Machine-learning estimates for real and hypothetical materials (not calculations):

compound; space group; case; functional; remark; result
melt-quenched amorphous La0.79Ba0.18Al0.03O0.891N0.346; -; -; ML-r²SCAN; a learned potential made the glass; static dielectric constant 25.5
trigonal Pb2MnI6; P-31m; -; ML-HSE; -; predicted band gap 3.22 eV
melt-quenched amorphous Sb69Te28Se3; -; -; ML-r2SCAN+rVV10; a learned potential made the glass; formation energy 0.06 eV/atom
cubic ruthenium monosilicide; P213; H at an interstitial site (H_i); an ML model of the study of a defect (r2SCAN, against HSE06's band edges); further charges may be stable; defect's formation energy in mid-gap, under the growth that favours it 1.54 eV
melt-quenched amorphous 95.3SiO2·4.7La2O3; -; -; ML-HSE; a learned potential made the glass; predicted gap with tail states 6.06 eV
(011)-oriented orthorhombic PdRuSn2 surface; Fmmm; -; ML-RPBE; -; adsorption energy of O by RPBE 0.95 eV
cubic Ca3SnO(100) covered by rhombohedral Bi(0001); -; -; ML-r2SCAN+rVV10 with HSE06 band edges; this method failed a lab check; electron barrier 0.74 eV
β-RbNdMo2O8; -; Zr atom occupying a Nd lattice site (Zr_Nd), under the most favorable growth conditions for the defect; ML-r2SCAN with HSE06 band edges; further charges may be stable; formation energy with Fermi level in mid gap -0.28 eV
amorphous Ge1O1.22N0.52 on GaAs; -; -; ML-r2SCAN with hybrid band edges, after melting in r2SCAN; this method failed a lab check; electron barrier 0.57 eV
RaTiO3; Pm-3m; -; ML-r2SCAN, without spin-orbit coupling, over all directions; -; electron effective mass 0.73 electron masses
P63/mmc Os(0001) on P-3m1 SrMg2Sb2(0001); -; -; ML-r2SCAN+rVV10 with HSE06 band edges; this method failed a lab check; electron barrier 0.19 eV
triclinic Na3AgN4O12; P-1; -; ML-r²SCAN; -; hole mass 19.3 m_e
orthorhombic Sn6Pt; Cmcm; -; ML-r²SCAN; -; shear modulus 26.3 GPa
monoclinic ScMn3P2; C2/m; -; ML-r²SCAN; -; bulk modulus 94 GPa
film of rhombohedral YOF(0001) on rhombohedral BaGeF6(11-20); -; -; ML-r2SCAN+rVV10 with HSE06 band edges; -; valence offset (film less substrate) 3.22 eV
monoclinic SrGa4O7(100) covered by hexagonal MoC(11-20); -; -; ML-r2SCAN+rVV10 with HSE06 band edges; this method failed a lab check; electron barrier 0.92 eV
monoclinic Y3Cu4In7; C2/m; neutral Cu vacancy (V_Cu), Cu-rich; ML-r²SCAN; -; formation energy 0.49 eV
film of orthorhombic BaCO3(100) on cubic BaF2(111), lattice match 2; -; -; ML-r2SCAN+rVV10; this method failed a lab check; work of separation 0.65 J/m²
R-3m Bi(0001) on Fm-3m MgO(100); -; -; ML-r2SCAN+rVV10 with HSE06 band edges; this method failed a lab check; electron barrier 4.23 eV
Pd7Te2; P21/c; (100) surface; ML-r²SCAN; -; surface energy 0.83 J/m²
orthorhombic Y5Pt2Ge2; Cmce; -; ML-r²SCAN; -; plasma frequency 2.03 eV
Ba3Cr2ZrO9; C2; -; ML-r2SCAN+U; -; hole mass 5.8 m_e
melt-quenched amorphous Sn33As16Se6S45; -; -; an ML model of a learned potential; -; density 4.30 g/cm³
SrSnO3–Ba0.5Pb0.5Zr0.5Ge0.5O3 heterointerface, coherently strained to (001)-oriented SrTiO3; -; -; an ML model of a dielectric-dependent hybrid+SOC; this method failed a lab check; hole barrier from the first layer into the second -1.29 eV
rhombohedral Sc3InHgO6; R-3c; neutral In vacancy (V_In), In-rich; ML-r2SCAN+U; -; formation energy 2.70 eV
monoclinic NaTa2O2(PO4)(P2O7); C2/c; -; ML-r2SCAN+U; -; hole mass 6.0 m_e
(101)-oriented tetragonal Fe3Co4Si surface; I4/mmm; -; ML-r²SCAN; -; surface energy 2.80 J/m²
PbTi on a-SiO2; -; -; ML-r²SCAN; a learned potential made the glass; unrelaxed work of separation 0.14 J/m²
orthorhombic ScTaPt2Sn2; Pmn21; -; ML-r²SCAN; without LO-TO splitting; highest zone-center phonon 250 cm⁻¹
amorphous Ti58Mg42 oxide; -; -; ML-r2SCAN+rVV10; a learned potential made the glass; formation energy -3.21 eV/atom
crystalline Zn3TaC4 on a-HfSiO4, interfacial oxygen 7 nm⁻²; -; -; ML-r²SCAN; a learned potential made the glass; unrelaxed work of separation 1.65 J/m²
rhombohedral Li9Bi5Te3O21; R-3; -; ML-r2SCAN+U; -; hole mass 3.4 m_e